These notes report only estimates from a machine-learned model of what the named methods would give, not calculations or measurements. Some random noise has been added.

For a system consisting of a Pt-on-Ge substitution next to a Be-on-Ge substitution (Pt(Ge)–Be(Ge)) in tetragonal GeO2, the ML-estimated hybrid DFT (HSE06) complex binding energy (positive = bound) for neutral pair from neutral constituents is 0.9 eV.
Going by ML-estimated DFT (r2SCAN), the best-site segregation energy for a single Ti interstitial at the interface of TaNi$_2$Ga (relaxed from COD 1522471) on silicon(110) (remark: an idealized interface) should be -1.44 eV.
For 1L molybdenum ditelluride containing substitutional Sb on the Mo site and one Sb atom in place of a host Te atom as nearest neighbours, we find the ML-estimated hybrid DFT (HSE06) binding energy (cost of moving the two defects far apart, all species neutral) to be about 0.6 eV.
Using ML-estimated hybrid DFT (HSE06), we find that the pair binding energy for neutral pair from neutral constituents (energy cost of separating the pair) for Fe on Al's site next to interstitial B in zinc-blende AlAs (F-43m) is about 2.77 eV.
Based on ML-estimated r2SCAN+rVV10, the relaxed adhesion energy (work per area to split the interface, minimized over which surface keeps the impurity) for TaN-terminated ε-Fe2N-structured ditantalum nitride (11$\bar{2}$1) coated with scandium(0001), with Al at 1 monolayer coverage at the boundary (remark: this method has passed no lab check, and failed one on pairs that react) is estimated at 3.6 J m⁻².
[ML-estimated hybrid DFT (HSE06)] The E$_{b}$ for neutral defects (positive means attraction) for the Sr$_\text{Ge}$–V$_\text{Si}$ pair in zinc-blende SiGe (ordered alloy structure) is 2.96 eV.
In the case of the Ba(Ge)-Ga(Ge) associate in zinc-blende Si₀.₅Ge₀.₅ (an ordered alloy), the binding energy (neutral pair from neutral constituents, energy released on pairing) from ML-estimated hybrid DFT (HSE06) is about 1.0 eV.
For substitutional Sc on the W site and an added Ni atom on top of the layer on neighbouring sites in 1L tungsten diselenide, the pair binding energy (energy of the isolated neutral defects minus that of the neutral pair) expected from ML-estimated hybrid DFT (HSE06) is 2.0 eV.
For a dopant-vacancy complex of composition N4V in diamond cubic silicon (Fd-3m, cubic) after capturing a single N interstitial, the ML-estimated hybrid DFT (HSE06) trapping energy (energy released when the neutral cluster binds one more neutral interstitial) is 1.6 eV.
[ML-estimated hybrid DFT (HSE06)] The pair binding energy (> 0 is attractive) for neutral pair from neutral constituents for the complex formed by a Co interstitial defect and a Zr interstitial defect (Coᵢ–Zrᵢ) in cubic yttrium oxide is 1.9 eV.
With ML-estimated r2SCAN+rVV10, the relaxed interfacial work of separation for the tin(100)/β-YF3-structured yttrium fluoride (010) interface with 9.0 Si atoms per square nanometre (remark: this method failed a lab check: a work of adhesion's change between two substrates) is about 0.2 J m⁻².
